Calculated results with some random noise added

crystal, system, functional, remark, result
m-zirconia, Sr–Ti complex (Sr_Zr–Ti_Zr), approximate hybrid DFT (HSE06), the host may rearrange around Sr_Zr–Ti_Zr(0); the host may rearrange around Sr_Zr(0), binding energy (positive if they attract) (Sr_Zr(0) + Ti_Zr(0) → Sr_Zr–Ti_Zr(0)) 0.82 eV
3C-silicon carbide, "interstitial Cr (Cr_i) diffusion, q = +1, unpaired electrons: 5", approximate DFT (r2SCAN), -, migration barrier (in all three dimensions) 3.02 eV
m-hafnium oxide, Y–vacancy complex (Y_Hf–Vac_O), approximate hybrid DFT (HSE06), -, transition level above valence band (+1/0) 3.7 eV
hexagonal gallium nitride, As–S complex (As_N–S_N), approximate hybrid DFT (HSE06), -, transition level above valence band (+2/+1) 0.02 eV